# Predictions of a model fitted to DFT for materials that may not exist

ML-r2SCAN+U shifted to the HSE06 gap gives Na3Li3FeCl8 (space group R-3m, no. 166) an optical birefringence at 589 nm of 0.010. ML-r2SCAN shifted to the HSE06 gap predicts that K2BrF8 (space group Pnma) has an optical birefringence at 589 nm of 0.14. ML-r2SCAN shifted to the HSE06 gap predicts that Gd2MgThO6 (space group Cmc2_1, no. 36) has an optical birefringence at 589 nm of 0.04. ML-r2SCAN shifted to the HSE06 gap gives K2NaCrH6 (space group P-3m1, no. 164) an optical birefringence at 589 nm of 0.017.